These calculated values have been blurred a little, so none is exact

| Formula | Symmetry | Case | Functional | Remark | Result |
|---|---|---|---|---|---|
| monoclinic Ga2O3 | - | Fe at a site normally held by Ga with C occupying one O site as its nearest neighbour | approximate HSE06 | - | binding energy for all-neutral constituents -0.32 eV |
| zinc-blende GaAs | F-43m | N_As-O_As complex | approximate HSE06 | the host may rearrange around N_As–O_As(-1) | ε(+1/-1) referenced to the valence band edge 0.81 eV |
| monoclinic ZrO2 | P21/c | single Sr atom replacing Zr immediately neighbouring Si occupying one Zr site | approximate HSE06 | the host may rearrange around Si_Zr–Sr_Zr(0); the host may rearrange around Sr_Zr(0) | fixed-charge binding energy (q = 0) 1.47 eV |
| In2O3 | - | Sc on In moving with a neighbouring V_In carrying total charge -3, bixbyite | approximate r2SCAN | - | migration energy (in all three dimensions) 2.39 eV |
| BN | F-43m | +1 state of P interstitial, zinc-blende | approximate HSE06 | At the highest saddle the closed shell isn't the lowest electronic state | activation energy for migration (in all three dimensions) 3.92 eV |
| rutile SnO2 | P42/mnm | N on O's site next to Sb on Sn's site | approximate HSE06 | - | binding energy (positive if they attract) (N_O(0) + Sb_Sn(+1) → N_O–Sb_Sn(+1)) 0.11 eV |
| silicon | - | Se_Si-F_i pair | approximate HSE06 | - | complex binding energy, Se_Si(+1) + F_i(-1) → Se_Si–F_i(0) 1.26 eV |
| Hf0.5Zr0.5O2 in hafnia's polar orthorhombic form, with Hf and Zr in alternate (001) planes | - | Mg occupying one Hf site paired with Y at a site normally held by Zr at nearest-neighbour distance | approximate HSE06 | - | transition level above valence band (-1/-3) 1.49 eV |
| 4H-SiC | - | O replacing a C atom paired with a H_i interstitial | approximate HSE06 | - | ε(+3/+1) above the valence band maximum 0.7 eV |
| Ta | Im-3m | molybdenum migration by the vacancy mechanism, bcc, on Ta's site, paired with a vacancy of Ta | approximate r2SCAN | - | energy barrier for diffusion (excluding formation) (in all three dimensions) 1.66 eV |
| monoclinic HfO2 | - | first-neighbour pair formed by Ba at a site normally held by Hf and La at a site normally held by Hf | approximate HSE06 | the host may rearrange around Ba_Hf–La_Hf(-1); the host may rearrange around Ba_Hf(0) | pair binding energy at total charge -1 0.73 eV |
| wurtzite AlN | - | Li in place of one Al atom next to S replacing a N atom | approximate HSE06 | - | binding energy (positive if they attract) (between neutral defects) 5.39 eV |
| BAs | F-43m | migration of interstitial Be, zinc-blende, charge +2 | approximate r2SCAN | - | diffusion barrier (in all three dimensions) 1.61 eV |
| cubic Y2O3 | Ia-3 | N on O's site next to Si on Y's site | approximate HSE06 | - | pair binding energy (N_O(-1) + Si_Y(-1) → N_O–Si_Y(-2)) 0.31 eV |
| wurtzite ZnO | - | vacancy on the Zn sublattice paired with one In atom in place of a host Zn atom at nearest-neighbour distance | approximate HSE06 | - | 0/-1 level, VBM-referenced 1.05 eV |
| alpha-quartz SiO2 | - | Mg on Si's site next to N on O's site | approximate HSE06 | Mg_Si–N_O can rearrange into a lower defect | -1/-2 thermodynamic level (from VBM) 4.49 eV |
| TiO2 | - | interstitial Ga atom with charge +3, rutile | approximate r2SCAN | - | migration enthalpy (along [0 0 1]) 0.1 eV |
| wurtzite GaN | - | B atom occupying a Ga site next to Be replacing a Ga atom | approximate HSE06 | - | binding energy with pair and constituents neutral 0.99 eV |
| beta-Si3N4 | - | B_Si-O_i pair | approximate HSE06 | B_Si–O_i(+1) can rearrange into a lower defect; B_Si–O_i can rearrange into a lower defect | Fermi-level-dependent binding energy at the valence band's top 1.82 eV |
| bixbyite Sc2O3 | - | nearest-neighbour configuration of Zr substituting for Sc and a single Al atom replacing Sc | approximate HSE06 | - | energy gain upon Al_Sc(0) + Zr_Sc(+1) → Al_Sc–Zr_Sc(+1) 0.02 eV |
| bulk 2H-MoS2 | - | F on the S site next to a missing S atom | approximate HSE06 | - | energy released by the reaction F_S(0) + v_S(-1) → F_S–v_S(-1) 0.11 eV |
| La2O3 | - | interstitial Pt atoms in the 0 charge state, hexagonal | approximate HSE06 | - | migration energy (within the (0 0 1) plane) 0.94 eV |
| InP | - | Ni interstitial in charge state +1, zinc-blende, unpaired electrons: 1 | approximate r2SCAN | - | migration barrier (in all three dimensions) 1.01 eV |
| rock-salt MgO | - | F on O's site next to a vacancy of O | approximate HSE06 | - | pair binding energy at total charge +2 -0.76 eV |